{"formula": "interface of AlAsP (P fraction 0.4375) with GaAsSb (Sb fraction 0.125) on a (001) GaAs substrate", "xc": "ML-HSE06 with spin–orbit coupling", "remark": "this method failed a lab check", "electron barrier from the first layer into the second [eV]": 0.09}
{"formula": "interface of AlPSb (Sb fraction 0.6875) with AlAsSb (Sb fraction 0.9375) on a (001) In0.3125Ga0.6875Sb substrate", "xc": "ML-HSE06 with spin–orbit coupling", "remark": "this method failed a lab check", "electron barrier from the first layer into the second [eV]": 0.45}